Machine-learning estimates for materials that may not exist (not calculations)

La8CAs3S3 in No. 166 | ML-DFT (r2SCAN) | imaginary dielectric function ε2 (interband only) at 0.75 eV: 14.4
Hf2ZnSi in Amm2 | ML-DFT (r2SCAN) | imaginary dielectric function ε2 (interband only) at 0.75 eV: 20.6
BaPtBi in No. 12 | ML-r2SCAN+rVV10 | imaginary dielectric function ε2 (interband only) at 0.75 eV: 14.1
Ti6BP2 in No. 189 | ML-DFT (r2SCAN) | imaginary dielectric function ε2 (interband only) at 0.75 eV: 36.6
Au5Zn4Ga in No. 123 | ML-DFT (r2SCAN) | imaginary dielectric function ε2 (interband only) at 0.75 eV: 38.8
Mg8TeIn5 in I-4 | ML-DFT (r2SCAN) | imaginary dielectric function ε2 (interband only) at 0.75 eV: 108
ordered Ge0.2Sn0.8 in No. 12 | ML-DFT (r2SCAN) | imaginary dielectric function ε2 (interband only) at 0.75 eV: 26.8
BaLaZr2Si8 in No. 65 | ML-DFT (r2SCAN) | imaginary dielectric function ε2 (interband only) at 0.75 eV: 44.0
Hf3Al2Si2Pd8Rh4 in No. 139 | ML-DFT (r2SCAN) | imaginary dielectric function ε2 (interband only) at 0.75 eV: 29.4
Y6GeSi2Te3 in C2/m | ML-r2SCAN+rVV10 | imaginary dielectric function ε2 (interband only) at 0.75 eV: 7.9
WAg5Ni in No. 123 | ML-DFT (r2SCAN) | imaginary dielectric function ε2 (interband only) at 0.75 eV: 53
Ca2IrPd3Al4 in No. 115 | ML-DFT (r2SCAN) | imaginary dielectric function ε2 (interband only) at 0.75 eV: 60
MgScGe2 in No. 123 | ML-DFT (r2SCAN) | imaginary dielectric function ε2 (interband only) at 0.75 eV: 43.3
CaMgRu2Ge2 in No. 229 | ML-DFT (r2SCAN) | imaginary dielectric function ε2 (interband only) at 0.75 eV: 27.9
Ga2Pt4H in No. 12 | ML-DFT (r2SCAN) | imaginary dielectric function ε2 (interband only) at 0.75 eV: 27.4
Sc2Os3PtSi4 in No. 115 | ML-DFT (r2SCAN) | imaginary dielectric function ε2 (interband only) at 0.75 eV: 37.0
Zr2Ti3Ni4 in No. 14 | ML-DFT (r2SCAN) | imaginary dielectric function ε2 (interband only) at 0.75 eV: 59
SrRh2Si in No. 62 | ML-DFT (r2SCAN) | imaginary dielectric function ε2 (interband only) at 0.75 eV: 37.5
BaPd2GeAs in No. 139 | ML-DFT (r2SCAN) | imaginary dielectric function ε2 (interband only) at 0.75 eV: 28.2
Rh5Zn4As in No. 123 | ML-DFT (r2SCAN) | imaginary dielectric function ε2 (interband only) at 0.75 eV: 33.6
Y10IrAl3 in No. 12 | ML-DFT (r2SCAN) | imaginary dielectric function ε2 (interband only) at 0.75 eV: 42.7
TaGa6Fe3Sn5Ge3 in No. 166 | ML-DFT (r2SCAN) | imaginary dielectric function ε2 (interband only) at 0.75 eV: 46.7
Pt2InSn in No. 187 | ML-DFT (r2SCAN) | imaginary dielectric function ε2 (interband only) at 0.75 eV: 11.3
SIrGaAl4 in No. 123 | ML-DFT (r2SCAN) | imaginary dielectric function ε2 (interband only) at 0.75 eV: 22.3
BaZnAlTe3 in No. 63 | ML-r2SCAN+rVV10 | imaginary dielectric function ε2 (interband only) at 0.75 eV: 5.7
Si2B12W9Se in I4/mmm | ML-DFT (r2SCAN) | imaginary dielectric function ε2 (interband only) at 0.75 eV: 46.4
TaMo2 in No. 164 | ML-DFT (r2SCAN) | imaginary dielectric function ε2 (interband only) at 0.75 eV: 38.5
La2Ru3AgSn4 in No. 115 | ML-DFT (r2SCAN) | imaginary dielectric function ε2 (interband only) at 0.75 eV: 40.0
ordered LaMg0.5Zn0.5 in No. 123 | ML-DFT (r2SCAN) | imaginary dielectric function ε2 (interband only) at 0.75 eV: 39.2
Fe2Sn2Ge5Pt15 in No. 123 | ML-DFT (r2SCAN) | imaginary dielectric function ε2 (interband only) at 0.75 eV: 43.4
CrWO2 in No. 10 | ML-DFT (r2SCAN) | imaginary dielectric function ε2 (interband only) at 0.75 eV: 11.4
BaRh2GeP in No. 71 | ML-DFT (r2SCAN) | imaginary dielectric function ε2 (interband only) at 0.75 eV: 19.2